ML-r²SCAN+rVV10 gives Ba2LaKS5 [Cmc21] an estimated energy gap of 1.53 eV. ML-r²SCAN, quasi-harmonic to first order predicts that Ba24Sr8ZnCu3 [I4/mmm] has an αV/3 at 300 K (r2SCAN) of 19.4 ppm/K. ML-r²SCAN+rVV10 with HSE06 band edges gives BaZnO2(0001)/SrIn2O4(100) a valence band lineup (BaZnO2 measured from SrIn2O4) of 0.80 eV. ML-r2SCAN meta-GGA predicts that neutral V_{O} in hexagonal CaAc4Si3O13 [P63, no. 173] (O-rich) has a formation enthalpy of 6.13 eV. ML-r²SCAN+U gives trigonal NaCdLaBr6 [P-31c, no. 163] a formation energy of -1.74 eV per atom. ML-HSE06, on the structure from r²SCAN predicts that tetragonal iron diselenide [P42, no. 77] has an ε∞ of 13.8. ML-r²SCAN+rVV10 predicts that La2SnSb [Cmcm] has a K0 of 57 GPa. an ML model of a dielectric-dependent hybrid+SOC gives Ba0.5Pb0.5TiO3/KTa0.75Nb0.25O3 on NaTaO3(001) (remark: this method failed a lab check) a valence band lineup (Ba0.5Pb0.5TiO3 measured from KTa0.75Nb0.25O3) of 1.28 eV. ML-r²SCAN+rVV10 gives amorphous Mg17Te57Se26 (remark: a learned potential made the glass) a mass density of 5.10 g/cm³. ML-r²SCAN+U+rVV10 predicts that ZnCdHg2S4Cl2O12 [P-3] has an estimated energy gap of 3.29 eV. an ML model of the study of a defect (r²SCAN, against HSE06's band edges) gives Zn on Mg's site in MgBeSi2P4 [I-4] (remark: further charges may be stable) an E_f(defect) at EF = (EV + EC)/2 for the most favorable chemical potentials of -0.13 eV. ML-r²SCAN and r²SCAN+rVV10 predicts that La2GeTe4 [Pbam] has an ε∞ of 12.2. ML-r2SCAN meta-GGA gives an Ag3Fe/SiO2 gate stack (remark: a learned potential made the glass; this method failed a lab check) an effective gate work function φm,eff of 4.01 eV. ML-r2SCAN meta-GGA gives BaZr2O5 [Cmce] an isotope-pure κph at T = 300 K, averaged over directions (BTE, r2SCAN) of 2.20 W/(m K). ML-HSE06 hybrid DFT predicts that hexagonal Ag2Pt2Se2Cl2O13 [P63, no. 173] has an ε∞ of 3.78. ML-r²SCAN with HSE06's shift predicts that amorphous Zr50Hf31Al19 oxide (remark: a learned potential made the glass; this method failed a lab check) has an estimated Tauc gap of 5.26 eV.